Machine-learning estimates, not calculations

Compound, Symmetry, System, Functional, Result
wurtzite GaN, P63mc, Y-on-Ga substitution adjacent to Ge occupying one Ga site, surrogate HSE06, binding energy (Fermi level at the valence band's top) 0.06 eV
baddeleyite-type HfO2, -, single Na interstitial next to one S atom in place of a host O atom, ML-predicted HSE06, energy released by the reaction S_O(+2) + Na_i(+1) → S_O–Na_i(+3) -0.24 eV
3C-SiC, -, interstitial Cu next to interstitial Cu, ML-predicted HSE06, binding energy of the neutral pair 1.19 eV
β-Ga2O3, -, single F interstitial directly beside the S_O substitutional defect, ML-estimated HSE06, energy gain upon S_O(+2) + F_i(-1) → S_O–F_i(+1) 1.91 eV
low quartz (SiO2), -, substitutional Cu on the Si site and an extra O atom between lattice sites side by side, surrogate HSE06, binding energy associated with Cu_Si(-2) + O_i(0) → Cu_Si–O_i(-2) 1.34 eV
θ-Al2O3, C2/m, single Cr interstitial immediately neighbouring K at a site normally held by Al, ML-estimated HSE06, binding energy (positive if they attract) (between neutral defects) 6.97 eV
α-Ge, -, Cr_i-Ge_i complex, ML-HSE06, binding energy for E_F pinned at the conduction band's bottom 1.4 eV
cubic In2O3, -, C_In-N_O pair, ML-predicted HSE06, binding energy when E_F lies at the conduction band's bottom 1.52 eV
monoclinic ZrO2, -, Hf_Zr-In_Zr pair, ML-HSE06, pair binding energy (Hf_Zr(0) + In_Zr(0) → Hf_Zr–In_Zr(0)) -0.02 eV
2H-MoS2, P63/mmc, Li_Mo-N_i pair, ML-HSE06, binding energy of the pair in charge state 0 1.93 eV
wurtzite ZnO, P63mc, Ti atom occupying a Zn site beside S in place of one O atom, estimated HSE06, binding energy (positive if they attract) (S_O(0) + Ti_Zn(+1) → S_O–Ti_Zn(+1)) -0.08 eV
"Hf0.5Zr0.5O2 in hafnia's polar orthorhombic form, with Hf and Zr in alternate (001) planes", -, nearest-neighbor pair of interstitial Co and W replacing a Hf atom, estimated HSE06, binding energy with pair and constituents neutral 0.51 eV